Machine-learning estimates, not calculations

ML-predicted r2SCAN+rVV10 run on ScAl3N4(010) [wurtzite (11-20)] with a PrB6(111) overlayer (remark: this method failed a lab check: work of separation) finished: work of separation = 1.7 J/m²
ML-predicted r2SCAN+rVV10 run on Ti(0001)/rock salt-structured HfN(001) interface (remark: this method has passed no lab check, and failed one on pairs that react) finished: work of separation = 3.6 J/m²
ML-predicted r2SCAN+rVV10 run on Pmmn Ag3Sn(001) on R-3c Ba3W2O9(11-20) (remark: this method failed a lab check: work of separation) finished: work of separation = 0.6 J/m²
ML-predicted r2SCAN+rVV10 run on monoclinic ZrO2(110) with a NbIr3(111) overlayer (remark: this method failed a lab check: work of separation) finished: work of separation = 1.9 J/m²
ML-predicted r2SCAN+rVV10 run on Pd(001)/rock salt-structured NaCl(110) interface (remark: this method failed a lab check: a work of adhesion's change between two substrates) finished: work of separation = 0.7 J/m²
ML-predicted r2SCAN+rVV10 run on ZrAl3(101) with a V3B2(100) overlayer finished: work of separation = 4.2 J/m²
ML-predicted r2SCAN+rVV10 run on Pb(001)/antifluorite-structured Na2O(110) interface (remark: this method failed a lab check: a work of adhesion's change between two substrates) finished: work of separation = 0.7 J/m²
ML-predicted r2SCAN+rVV10 run on Rh(111)/Co2Si-structured Ni2Si(210) interface (remark: this method has passed no lab check, and failed one on pairs that react) finished: work of separation = 4.4 J/m²
ML-predicted r2SCAN+rVV10 run on Nb(110) with a Mo3Ga(110) overlayer finished: work of separation = 4.8 J/m²
ML-predicted r2SCAN+rVV10 run on AgAlTe2(110) with an YIr2(111) overlayer (remark: this method failed a lab check: work of separation) finished: work of separation = 2 J/m²
ML-predicted r2SCAN+rVV10 run on Be(0001) with a LuPd(100) overlayer finished: work of separation = 3.2 J/m²
ML-predicted r2SCAN+rVV10 run on P63/mmc Sr(0001) on P63/mmc LaSeF(0001) (remark: this method failed a lab check: work of separation) finished: work of separation = 1.2 J/m²
ML-predicted r2SCAN+rVV10 run on Pd(100) with a Hf3AlN(001) overlayer finished: work of separation = 5.2 J/m²
ML-predicted r2SCAN+rVV10 run on TiO2(110) [P42/mnm] with an Ir2P(100) overlayer (remark: this method failed a lab check: work of separation) finished: work of separation = 1.4 J/m²
ML-predicted r2SCAN+rVV10 run on TaB2(10-12) with a Ta2Ni(101) overlayer finished: work of separation = 4.8 J/m²
ML-predicted r2SCAN+rVV10 run on ScVO4(110) with a PtS(110) overlayer finished: work of separation = 0.7 J/m²